CsAlBr3 (I4/mmm, No. 139) has a room-temperature ML-estimated bandgap of 3.0 electron volts.
A: Ga0.3Ag0.55Ge0.7S2 has an ML-estimated energy gap of 2.74 eV.